| crystal | symmetry | functional | result |
|---|---|---|---|
| tetragonal Sc₂FeCoRu₂Sb₂ | P4̄m2 | ML-r2SCAN | ratio of bulk to shear moduli (K/G) 1.73 |
| In₀.₈₇₅Al₀.₁₂₅As₀.₆₈₇₅P₀.₃₁₂₅–CdSe₀.₁₈₇₅S₀.₈₁₂₅ heterointerface grown on GaSb(001) | - | ML-HSE06 + spin-orbit coupling | estimated band gap E_g of In₀.₈₇₅Al₀.₁₂₅As₀.₆₈₇₅P₀.₃₁₂₅ 0.66 eV |
| orthorhombic Rb₂BeH₄ | Pnma | ML-r²SCAN shifted to the HSE06 gap | static index of refraction (electronic only) 1.62 |
| triclinic C₂₀F₁₀La₂O₁₈ | P1̄ | ML-r²SCAN+rVV10 | single-crystal elastic constant C66 11.8 GPa |